Machine-learning estimates, not calculations

Calculations on Fm-3m Al(110) on Pm-3n Mo3Ga(111) with estimated r2SCAN+rVV10 yield an interfacial work of separation of 4 J m⁻².

With estimated r2SCAN+rVV10, we obtain for Fm-3m ThN(111) on Cmcm TiSi2(010) an interfacial work of separation of 3.3 J m⁻².

With estimated r2SCAN+rVV10, we obtain for the fcc Cu(100)/tetragonal CoSn2(101) interface an interfacial work of separation of 2.4 J m⁻².

With estimated r2SCAN+rVV10, we obtain for Pm-3n Mo3Si(100) on P42/mnm IrO2(110) an interfacial work of separation of 3.6 J m⁻².

With estimated r2SCAN+rVV10, we obtain for the high-temperature BaSiO3(001)/orthorhombic AlInN2(110) [wurtzite (10-10)] interface an interfacial work of separation of 1.6 J m⁻².

Calculations on the hexagonal LaGa2(10-12)/cubic TmAu(111) interface with estimated r2SCAN+rVV10 yield an interfacial work of separation of 2.3 J m⁻².

With estimated r2SCAN+rVV10, we obtain for the tetragonal TiAl3(001)/orthorhombic InPO4(011) interface (remark: this method failed a lab check: work of separation) an interfacial work of separation of 2.1 J m⁻².

Calculations on Im-3m V(110) on F-43m InSb(110) with estimated r2SCAN+rVV10 (remark: this method failed a lab check: work of separation) yield an interfacial work of separation of 2.2 J m⁻².

Calculations on the orthorhombic perovskite NdRhO3(001)/rhombohedral KHoS2(10-14) interface with estimated r2SCAN+rVV10 yield an interfacial work of separation of 1.1 J m⁻².

With estimated r2SCAN+rVV10, we obtain for the C49 ZrSi2(021)/cubic GaAs(110) interface (remark: this method failed a lab check: work of separation) an interfacial work of separation of 1.2 J m⁻².

With estimated r2SCAN+rVV10, we obtain for the tetragonal FePt(101)/tetragonal CuAu(110) interface an interfacial work of separation of 3 J m⁻².

Calculations on the cubic NiMnSb(100)/rhombohedral MoB2(10-11) interface with estimated r2SCAN+rVV10 yield an interfacial work of separation of 3.7 J m⁻².